formula  theory  remark  result
GaAs/InGaAs (In content 37.5%) heterostructure (substrate: In0.875Ga0.125As(001))  ML-HSE06+SOC  this method failed a lab check  barrier height for electrons going from GaAs to In0.375Ga0.625As -0.15 eV
AlSb/Al0.0625Ga0.9375Sb on InAs0.625Sb0.375(001)  ML-HSE06+SOC  this method failed a lab check  barrier height for electrons going from AlSb to Al0.0625Ga0.9375Sb -0.59 eV
GaSb/In0.5Al0.5As0.75Sb0.25 on InAs(110)  ML-HSE06+SOC  this method failed a lab check  barrier height for electrons going from GaSb to In0.5Al0.5As0.75Sb0.25 -0.39 eV
Cd0.4375Mg0.5625Se/Si0.125Ge0.875 on GaAs(001)  ML-HSE06+SOC  this method failed a lab check  barrier height for electrons going from Cd0.4375Mg0.5625Se to Si0.125Ge0.875 0.07 eV
In0.5625Ga0.4375As0.8125P0.1875/Al0.75Ga0.25As0.6875Sb0.3125 heterostructure (substrate: InSb0.4375P0.5625(001))  ML-HSE06+SOC  this method failed a lab check  barrier height for electrons going from In0.5625Ga0.4375As0.8125P0.1875 to Al0.75Ga0.25As0.6875Sb0.3125 0.82 eV
GaAs/SiGe (Ge content 90.625%) heterostructure (substrate: AlP0.625Sb0.375(110))  ML-HSE06+SOC  this method failed a lab check  barrier height for electrons going from GaAs to Si0.09375Ge0.90625 -0.01 eV
Al0.25Ga0.75As0.3125Sb0.6875/Zn0.25Cd0.625Mg0.125S on InP(001)  ML-HSE06+SOC  this method failed a lab check  barrier height for electrons going from Al0.25Ga0.75As0.3125Sb0.6875 to Zn0.25Cd0.625Mg0.125S -0.55 eV
SiGe (Ge content 96.875%)/GaP heterostructure (substrate: InP(001))  ML-HSE06+SOC  this method failed a lab check  barrier height for electrons going from Si0.03125Ge0.96875 to GaP 0.16 eV
Al0.4375Ga0.5625P0.3125Sb0.6875/In0.75Al0.25As0.75P0.25 heterostructure (substrate: InP(110))  ML-HSE06+SOC  this method failed a lab check  barrier height for electrons going from Al0.4375Ga0.5625P0.3125Sb0.6875 to In0.75Al0.25As0.75P0.25 -0.58 eV
HgZnS (Hg content 50%)/AlAsP (P content 18.75%) heterostructure (substrate: GaAs(110))  ML-HSE06+SOC  this method failed a lab check  barrier height for electrons going from Hg0.5Zn0.5S to AlAs0.8125P0.1875 0.96 eV
AlGaP (Al content 81.25%)/GaAs heterostructure (substrate: GaP(001))  ML-HSE06+SOC  this method failed a lab check  barrier height for electrons going from Al0.8125Ga0.1875P to GaAs 0.43 eV
InGaAs (In content 87.5%)/In0.875Ga0.125As0.625P0.375 heterostructure (substrate: InP(001))  ML-HSE06+SOC  this method failed a lab check  barrier height for electrons going from In0.875Ga0.125As to In0.875Ga0.125As0.625P0.375 0.17 eV
ZnO/InAlN (In content 25%) heterostructure (substrate: Al0.625Ga0.375N(10−10))  ML-HSE06+SOC  this method failed a lab check  barrier height for electrons going from ZnO to In0.25Al0.75N 0.39 eV
In0.1875Al0.625Ga0.1875P/In0.0625Al0.9375P0.6875Sb0.3125 heterostructure (substrate: In0.0625Al0.9375P(001))  ML-HSE06+SOC  this method failed a lab check  barrier height for electrons going from In0.1875Al0.625Ga0.1875P to In0.0625Al0.9375P0.6875Sb0.3125 -0.20 eV
ZnO/Mg0.1875Cd0.1875Zn0.625O on GaN(10−10)  ML-HSE06+SOC  this method failed a lab check  barrier height for electrons going from ZnO to Mg0.1875Cd0.1875Zn0.625O -0.19 eV
GaAsP (P content 6.25%)/Cd0.4375Mg0.5625S0.8125Se0.1875 heterostructure (substrate: Ge(110))  ML-HSE06+SOC  this method failed a lab check  barrier height for electrons going from GaAs0.9375P0.0625 to Cd0.4375Mg0.5625S0.8125Se0.1875 -0.08 eV
ZnSTe (Te content 81.25%)/Al0.625Ga0.375As0.4375Sb0.5625 heterostructure (substrate: InP(001))  ML-HSE06+SOC  this method failed a lab check  barrier height for electrons going from ZnS0.1875Te0.8125 to Al0.625Ga0.375As0.4375Sb0.5625 0.03 eV
AlGaN (Al content 87.5%)/In0.0625Al0.875Ga0.0625N heterostructure (substrate: GaN(10−10))  ML-HSE06+SOC  this method failed a lab check  barrier height for electrons going from Al0.875Ga0.125N to In0.0625Al0.875Ga0.0625N -0.22 eV
In0.125Al0.4375Ga0.4375As/AlAsP (P content 75%) heterostructure (substrate: GaAs(110))  ML-HSE06+SOC  this method failed a lab check  barrier height for electrons going from In0.125Al0.4375Ga0.4375As to AlAs0.25P0.75 -0.39 eV
Si/Si0.3125B0.6875 heterostructure (substrate: Si0.25Ge0.75(001))  ML-HSE06+SOC  this method failed a lab check  barrier height for electrons going from Si to Si0.3125B0.6875 0.43 eV
ZnSe/GaAs0.9375P0.0625 on GaAs(001)  ML-HSE06+SOC  this method failed a lab check  barrier height for electrons going from ZnSe to GaAs0.9375P0.0625 -0.08 eV
CdSeTe (Te content 12.5%)/In0.375Al0.625As0.75Sb0.25 heterostructure (substrate: In0.875Al0.125P(001))  ML-HSE06+SOC  this method failed a lab check  barrier height for electrons going from CdSe0.875Te0.125 to In0.375Al0.625As0.75Sb0.25 0.86 eV
ZnCdSe (Zn content 68.75%)/SiGe (Ge content 3.125%) heterostructure (substrate: Zn0.75Cd0.25Se(001))  ML-HSE06+SOC  this method failed a lab check  barrier height for electrons going from Zn0.6875Cd0.3125Se to Si0.96875Ge0.03125 -0.36 eV
Zn0.625Cd0.375S0.125Se0.875/GaP on Si0.75Ge0.25(001)  ML-HSE06+SOC  this method failed a lab check  barrier height for electrons going from Zn0.625Cd0.375S0.125Se0.875 to GaP 0.35 eV
In0.9375Al0.0625As0.8125Sb0.1875/GaP heterostructure (substrate: GaSb(110))  ML-HSE06+SOC  this method failed a lab check  barrier height for electrons going from In0.9375Al0.0625As0.8125Sb0.1875 to GaP 0.01 eV
In0.75Al0.25As0.375Sb0.625/InGaSb (In content 37.5%) heterostructure (substrate: InSb(110))  ML-HSE06+SOC  this method failed a lab check  barrier height for electrons going from In0.75Al0.25As0.375Sb0.625 to In0.375Ga0.625Sb 0.05 eV
In0.5Ga0.5As0.5Sb0.5/InP heterostructure (substrate: GaAs(001))  ML-HSE06+SOC  this method failed a lab check  barrier height for electrons going from In0.5Ga0.5As0.5Sb0.5 to InP -0.02 eV
In0.8125Ga0.1875As0.8125Sb0.1875/In0.25Al0.75As on InP(001)  ML-HSE06+SOC  this method failed a lab check  barrier height for electrons going from In0.8125Ga0.1875As0.8125Sb0.1875 to In0.25Al0.75As 0.91 eV
Si/In0.4375Ga0.5625As0.125P0.875 on Si0.375Ge0.625(001)  ML-HSE06+SOC  this method failed a lab check  barrier height for electrons going from Si to In0.4375Ga0.5625As0.125P0.875 0.68 eV
ZnSe/AlGaAs (Al content 56.25%) heterostructure (substrate: GaP(001))  ML-HSE06+SOC  this method failed a lab check  barrier height for electrons going from ZnSe to Al0.5625Ga0.4375As -0.05 eV
InAlAs (In content 50%)/In0.4375Al0.1875Ga0.375As heterostructure (substrate: GaSb(110))  ML-HSE06+SOC  this method failed a lab check  barrier height for electrons going from In0.5Al0.5As to In0.4375Al0.1875Ga0.375As -0.33 eV
ZnCdS (Zn content 56.25%)/GaAs heterostructure (substrate: GaAs(110))  ML-HSE06+SOC  this method failed a lab check  barrier height for electrons going from Zn0.5625Cd0.4375S to GaAs 0.25 eV